Rough figures, taken from calculations and perturbed at random.

Here the upper bound on the migration barrier (in all three dimensions) for W migration by the vacancy mechanism in TaN (P-6m2, WC-type, on Ta's site, paired with a vacancy of Ta) is given by approximate r²SCAN as 4.27 eV.
If approximate r²SCAN is used for the In–vacancy pair moving on the Al sublattice in θ-aluminum oxide (C2/m, -3 charge state), the resulting upper bound on the migration barrier (within the (1 0 0) plane) is 3.16 eV.
Checked the approximate r²SCAN upper bound on the migration barrier (in all three dimensions) for N migration by the interstitial mechanism in HfO2 (Pca21, polar orthorhombic, charge -3) (remark: r2SCAN's barrier changed by -0.35 eV from the smaller supercell to the larger, so it may not be converged in the cell's size) and got about 2.08 eV.
For C interstitial migration in hcp cobalt (P6$_{3}$/mmc), approximate r²SCAN gives the upper bound on the migration barrier (in all three dimensions) as about 1.96 eV.
Checked the approximate r²SCAN upper bound on the migration barrier (within the (1 0 0) plane) for Fe interstitial migration in β-gallium(III) oxide (C2/m, +3 charge state, unpaired electrons: 5) and got about 0.80 eV.
Based on approximate r²SCAN, the upper bound on the migration barrier (in all three dimensions) for P interstitial migration in α-quartz silica (P3$_{2}$21, +1 charge state) (remark: The lowest form's or the saddle's largest moves, in the smaller cell and then in HSE06, add up to over 0.8 Å, so HSE06's value is less sure) is estimated at about 1.22 eV.
The upper bound on the migration barrier (in all three dimensions) for B migration by the interstitial mechanism in HfSiO4 (I41/amd, zircon-type, charge -1), according to approximate r²SCAN, is 1.32 eV.
The approximate r²SCAN result for the upper bound on the migration barrier (in all three dimensions) of Ga migration by the vacancy mechanism in ZrO2 (P21/c, monoclinic, on Zr's site, paired with a vacancy of Zr, charge -5) (remark: The guest and the vacancy have formal charges of one sign, so they may repel, and be kept together only by the definition) is 3.06 eV.
Within approximate r²SCAN, the upper bound on the migration barrier (in all three dimensions) for Mo migration by the interstitial mechanism in YF3 (Pnma, orthorhombic, charge +2, unpaired electrons: 2) comes to 2.56 eV.
The approximate r²SCAN value of the upper bound on the migration barrier (in all three dimensions) for H interstitial migration in zircon-type hafnium silicate (I4$_{1}$/amd, +1 charge state) is 0.6 eV.
Here the upper bound on the migration barrier (within the (1 0 -1) plane) for Zr interstitial migration in ordered crystalline IGZO (P2/m, +4 charge state) (remark: In r2SCAN a form with the displaced host atom further from the guest, or the host further rearranged, lies up to 0.9 eV below the lowest compact form) is given by approximate r²SCAN as 1.70 eV.
The approximate r²SCAN upper bound on the migration barrier (in all three dimensions) for F interstitial migration in tetragonal tin monoxide (P4/nmm, -1 charge state) is about 1.07 eV.
Entry for Fe migration by the interstitial mechanism in LaAlO3 (R-3c, rhombohedral, charge +3, unpaired electrons: 3): approximate r²SCAN upper bound on the migration barrier (in all three dimensions) = about 2.10 eV.
We consider the N–vacancy pair moving on the O sublattice in θ-aluminum oxide (C2/m, +1 charge state), for which the approximate r²SCAN upper bound on the migration barrier (within the (1 0 0) plane) is about 3.83 eV.
According to approximate r²SCAN, the upper bound on the migration barrier (in all three dimensions) for Ge interstitial migration in β-gallium(III) oxide (C2/m, +4 charge state) (remark: In r2SCAN a form with the displaced host atom further from the guest, or the host further rearranged, lies up to 0.1 eV below the lowest compact form) equals 2.7 eV.
Going by approximate r²SCAN, the upper bound on the migration barrier (in all three dimensions) for Co interstitial migration in hexagonal lanthana (P-3m1, neutral, unpaired electrons: 1) should be about 0.41 eV.
Estimated upper bound on the migration barrier (within the (1 0 0) plane) for P migration by the interstitial mechanism in Si2N2O (Cmc21, orthorhombic, charge +1) (approximate r²SCAN): about 2.12 eV.
For the S–vacancy pair moving on the N sublattice in wurtzite aluminum nitride (P6$_{3}$mc, +2 charge state) (remark: The guest and the vacancy have formal charges of one sign, so they may repel, and be kept together only by the definition), we find the approximate r²SCAN upper bound on the migration barrier (in all three dimensions) to be 4.96 eV.
